Estimates, from a fitted model

The ML-estimated static permittivity of Nd2TeO4 equals 20.6.